Estimated by a model fitted to DFT

Fm-3m LiF(100) on Pnnm OsP2(101); estimated r2SCAN+rVV10; interface separation energy 0.28 J m⁻²
Pm-3m NdCd(111) on Fddd TiSi2(001); estimated r2SCAN+rVV10; interface separation energy 2.4 J m⁻²
orthorhombic Ta5B6(010)/HfO2(010) (Pbca) stack; estimated r2SCAN+rVV10 (remark: this method failed a lab check: work of separation); interface separation energy 2.28 J m⁻²
I41/a SrMoO4(001) on F-43m SiGe(110); estimated r2SCAN+rVV10; interface separation energy 0.74 J m⁻²
A15 Nb3Au(110)/hexagonal AlN(11-20) stack; estimated r2SCAN+rVV10 (remark: this method failed a lab check: work of separation); interface separation energy 2.75 J m⁻²
R-3m Y2C(10-14) on Pnma Sr3GeO(010); estimated r2SCAN+rVV10 (remark: this method failed a lab check: work of separation); interface separation energy 1.26 J m⁻²
hexagonal Ru(10-11)/hexagonal ZrB2(0001) stack; estimated r2SCAN+rVV10; interface separation energy 5.64 J m⁻²
cubic Fe(100)/monoclinic TiO(201) stack; estimated r2SCAN+rVV10; interface separation energy 3.38 J m⁻²
rhombohedral LiPb(01-12)/cubic Mo3Si(110) stack; estimated r2SCAN+rVV10; interface separation energy 2.4 J m⁻²
Im-3m W(110) on P63/mmc InGaO3(0001); estimated r2SCAN+rVV10 (remark: this method failed a lab check: work of separation); interface separation energy 2.53 J m⁻²
tetragonal CoSn2(110)/cubic ZrO2(110) stack; estimated r2SCAN+rVV10 (remark: this method failed a lab check: work of separation); interface separation energy 0.83 J m⁻²
P63/mmc Nb2AlC(0001) on I4/mmm MoSi2(110); estimated r2SCAN+rVV10; interface separation energy 5.12 J m⁻²